Estimated by a model fitted to DFT

surrogate r²SCAN+rVV10 predicts that the cobalt monosilicide (110)/gallium antimonide (110) interface (remark: this method failed a lab check: work of separation) has a work of separation (WoS) of 1.44 J m⁻². surrogate r²SCAN+rVV10 predicts that C2/m Ni3Sn4(001) on I4/mcm CuAl2(110) has a work of separation (WoS) of 2.07 J m⁻². surrogate r²SCAN+rVV10 predicts that the trinickel diselenide (10-11)/potassium bromide (100) interface (remark: this method failed a lab check: work of separation) has a work of separation (WoS) of 0.28 J m⁻². surrogate r²SCAN+rVV10 predicts that P6/mmm LaZn5(0001) on P6422 TaSi2(10-10) has a work of separation (WoS) of 2.85 J m⁻². surrogate r²SCAN+rVV10 gives the barium nickelate (10-10)/Zn2PN3 (100) interface a work of separation (WoS) of 0.96 J m⁻². surrogate r²SCAN+rVV10 predicts that aluminum (111) on a zinc oxide (11−20) substrate (remark: this method failed a lab check: a work of adhesion's change between two substrates) has an interfacial cleavage energy of 1.65 J m⁻². surrogate r²SCAN+rVV10 predicts that the NbAu2 (11-20)/tantalum nitride (11-20) (P-6m2) interface has a work of separation (WoS) of 3.8 J m⁻². surrogate r²SCAN+rVV10 gives the ruthenium (10-11)/Na2PtO2 (011) interface (remark: this method failed a lab check: work of separation) a work of separation (WoS) of 0.89 J m⁻². surrogate r²SCAN+rVV10 predicts that I4/mmm ZrAl3(001) on P4/nmm LaSF(101) (remark: this method failed a lab check: work of separation) has a work of separation (WoS) of 1.22 J m⁻². surrogate r²SCAN+rVV10 predicts that Ag(001) on VN(001) (rock salt structure) (remark: this method has passed no lab check, and failed one on pairs that react) has an interfacial cleavage energy of 1.4 J m⁻². surrogate r²SCAN+rVV10 predicts that the tin (110)/Hf3Te2 (001) interface has a work of separation (WoS) of 0.41 J m⁻². surrogate r²SCAN+rVV10 predicts that the tantalum phosphide (101)/LiPb (10-11) interface has a work of separation (WoS) of 1.86 J m⁻². surrogate r²SCAN+rVV10 gives P63/mcm Hf5Ge3(10-10) on Cmcm Hf3AlN(010) a work of separation (WoS) of 4.08 J m⁻². surrogate r²SCAN+rVV10 predicts that the niobium ditelluride (10-1)/Hf5Te4 (110) interface has a work of separation (WoS) of 0.75 J m⁻². surrogate r²SCAN+rVV10 predicts that the tantalum diarsenide (20-1)/strontium cyanamide (11-20) interface (remark: this method failed a lab check: work of separation) has a work of separation (WoS) of 0.78 J m⁻². surrogate r²SCAN+rVV10 gives the scandium trialuminide (100)/tantalum monoboride (010) interface a work of separation (WoS) of 3.9 J m⁻². surrogate r²SCAN+rVV10 predicts that the tetragonal molybdenum dioxide (101)/Nb2AlC (0001) interface has a work of separation (WoS) of 3.95 J m⁻². surrogate r²SCAN+rVV10 gives F-43m BeTe(100) on Pnma LaScO3(100) a work of separation (WoS) of 1.59 J m⁻². surrogate r²SCAN+rVV10 gives the LiZn (110)/hafnium dodecaboride (110) interface a work of separation (WoS) of 3.27 J m⁻². surrogate r²SCAN+rVV10 predicts that the NdZn (100)/ruthenium (10-11) interface has a work of separation (WoS) of 3.97 J m⁻². surrogate r²SCAN+rVV10 predicts that the SrSn (001)/lanthanum monotelluride (100) interface has a work of separation (WoS) of 0.9 J m⁻². surrogate r²SCAN+rVV10 predicts that the zirconium diboride (0001)/beryllium sulfide (110) interface (remark: this method failed a lab check: work of separation) has a work of separation (WoS) of 2.18 J m⁻². surrogate r²SCAN+rVV10 predicts that the nickel ditelluride (0001)/magnesium germanium nitride (100) interface (remark: this method failed a lab check: work of separation) has a work of separation (WoS) of 0.89 J m⁻². surrogate r²SCAN+rVV10 gives Cmcm SrSn(010) on P-31c Ti6O(0001) a work of separation (WoS) of 1.54 J m⁻².